Values estimated by a neural network (not calculations).

ML-r²SCAN+U+rVV10 run on Cs2AgCu2Cl6 [C2/m] finished: ε2 at 1 eV excluding the intraband (Drude) term = 1.44
ML-r²SCAN shifted to the HSE06 gap run on CsKSc2Cu4O8 [P-3m1] finished: n (E ∥ c, λ = 589 nm) = 1.97
ML-r²SCAN+U run on PbCr2F6 [C2/m] finished: highest phonon frequency ω_max = 526 cm^-1
ML-r²SCAN+rVV10 run on Pm-3m TbMg(110) on P213 RhSi(100) finished: work function of TbMg minus that of RhSi = -0.91 eV
ML-r2SCAN run on Ti3CoZn3Pb2 [P-62m] finished: transport spin polarization = 6 %
ML-r2SCAN run on TiFe2Ru [Immm] finished: ε2 at 0.5 eV excluding the intraband (Drude) term = 42.4
ML-r2SCAN run on In3Ag2Au2 [P63/m] finished: ratio of absorption cross-section to particle volume for a small sphere suspended in water at wavelengths of 700 to 1350 nm = 2.20 μm²/μm³
ML-r2SCAN run on Mg3Sc6InW8 [P21/m] finished: average interband ε₂ between 800 and 2500 nm = 41.3
ML-r²SCAN+U run on BiCoSeO6 [P-31c] finished: arithmetic mean of the phonon frequencies = 403 cm^-1
ML-r²SCAN+rVV10 shifted to the HSE06 gap run on RbBBr4 [P-421c] finished: Vd = 40.1
ML-r²SCAN+rVV10 run on C19H12INO [P21] finished: density ρ = 1.81 g/cc
ML-r²SCAN+rVV10 shifted to the HSE06 gap run on W2MoSe2S4 [P3m1] finished: predicted optical absorption onset relative to Eg = 0.887 eV
ML-r²SCAN+U run on PuW(BO3)2 [P-1] finished: arithmetic mean of the phonon frequencies = 499 cm^-1
ML-HSE06 run on Eu(OH)Br [C2/m] finished: predicted direct band gap = 2.56 eV
ML-r²SCAN+U run on Y2MoSbO8 [Cmmm] finished: F_vib including zero-point energy at 1000 K = -211 meV/atom
ML-r2SCAN run on Al2FePd2Rh [P6/mmm] finished: spectral reflectance R(λ) at 650 nm = 58.5 %
ML-r2SCAN run on Ag2Al [Cmcm] finished: density of electronic states at εF = 0.248 per eV per atom
ML-r2SCAN run on BaAu3Zn2 [Cmcm] finished: ratio of absorption cross-section to particle volume for a small sphere suspended in water at wavelengths of 700 to 1350 nm = 4.88 μm²/μm³
ML-r²SCAN+rVV10 run on LaRh(010)/CoAl(110) finished: shortest distance across the interface = 2.50 angstrom
ML-r²SCAN+U shifted to the HSE06 gap run on TbMn2GeSb2O12 [Pm] (remark: 4f levels left out) finished: predicted optical absorption onset relative to Eg = 0.219 eV
ML-HSE06, on the structure from r²SCAN+U, of the electrons alone, at long wavelengths run on KCoF4 [P21/m] finished: birefringence = 0.072
ML-r2SCAN run on Zr3Nb2Sb3 [P63/mcm] finished: total magnetic moment per atom = 0.001 μ_B/atom
ML-r2SCAN run on Sr4La2Al3Sn9 [P63] finished: K/μ = 1.66
ML-DD-r²SCANH with spin-orbit coupling run on Cs3SbBr6 [P42/m] finished: DD-r²SCANH direct–fundamental gap difference Eg,dir − Eg = 0.075 eV